- YPSe2O2 (space group No. 2): ML-r2SCAN+rVV10 and r2SCAN electron Frohlich coupling 1.95
- Ba7Na10As7HO30 (space group No. 1): ML-r²SCAN electron Frohlich coupling 3.70
- Ca8MgZnTe2S8 (space group Cc): ML-r2SCAN+rVV10 and r2SCAN electron Frohlich coupling 1.65
- Be3Se2S (space group No. 9): ML-r2SCAN+rVV10 and r2SCAN electron Frohlich coupling 0.42
- CoGa5(BO3)6 (space group No. 150): ML-r²SCAN electron Frohlich coupling 6.8
- Ca3In2P4 (space group No. 58): ML-r2SCAN+rVV10 and r2SCAN electron Frohlich coupling 0.63
- NaY2CuS4 (space group No. 63): ML-r²SCAN electron Frohlich coupling 1.90
- La3Tc2O9 (space group No. 2): ML-r²SCAN electron Frohlich coupling 3.9
- Na2YTe2H3 (space group No. 5): ML-r²SCAN electron Frohlich coupling 1.87
- Ba2Sn3O8 (space group No. 186): ML-r²SCAN electron Frohlich coupling 1.77
- BaFeBO4 (space group No. 8): ML-r²SCAN electron Frohlich coupling 13.2
- Ga2Fe4Ge6O21 (space group C2/c): ML-r²SCAN electron Frohlich coupling 7.9
- YSiHBrF3 (space group Cmcm): ML-r²SCAN electron Frohlich coupling 4.0
- NaAlSi3N8 (space group No. 39): ML-r²SCAN electron Frohlich coupling 2.41
- Ac6La9Bi5O30 (space group No. 115): ML-r2SCAN+rVV10 and r2SCAN electron Frohlich coupling 2.90
- CaZnTeS (space group No. 156): ML-r2SCAN+rVV10 and r2SCAN electron Frohlich coupling 0.92